Neural-network predictions for real and hypothetical materials (not calculations).

When amorphous (ZrO2)0.45(HfO2)0.367(Al2O3)0.183 is calculated with ML-r2SCAN meta-GGA (remark: a learned potential made the glass), the static dielectric constant is 17.9. When Ta21Nb3Pt8 (space group Immm) is calculated with ML-r2SCAN meta-GGA, the mean linear thermal expansion at 300 K is 6.2 ppm/K. We ran ML-r²SCAN+U on V2Mo2O11 (space group C2/m) (remark: without LO-TO splitting) and found that its highest zone-center phonon is 1043 cm-1. When MgCdZn2Se4 (space group I-4) is calculated with ML-r2SCAN meta-GGA, the bulk modulus is 57 GPa. When Si15Cu7BCl4F2N2 (space group C2/c) is calculated with ML-r²SCAN+rVV10, the hole mass is 0.83 m_e. When MgAlS3Cl3O10 (space group P1) is calculated with ML-r2SCAN meta-GGA (remark: without LO-TO splitting), the highest zone-center phonon is 1272 cm-1. When a native Te interstitial in LaAgTe2 (space group P-421m) (in the growth that favours it most) is calculated with ML-r²SCAN+rVV10 with HSE06 band edges (remark: further charges may be stable), the formation energy with Fermi level in mid gap is 1.22 eV. When the HfPdC2 (10-14) surface (space group R-3m) is calculated with an ML model of the study of adsorption in HSE06 (starting from r²SCAN's structures), the adsorption energy of CO by HSE06 is -1.12 eV. We ran ML-r²SCAN+rVV10 on Rb2Ca3Tl8Cl18 (space group I4/mmm) and found that its electron effective mass is 0.83 m_e. We ran ML-r2SCAN meta-GGA on Al3Cr8Ga9Fe9Si3 (space group P-43m) and found that its shear modulus is 64 GPa. When Pd2As on BAs (001) is calculated with ML-r²SCAN with HSE06 band edges (remark: this method failed a lab check), the electron barrier is 1.43 eV. When Rh5In4Al (space group C2/m) is calculated with ML-r²SCAN+rVV10, the shear modulus is 73 GPa.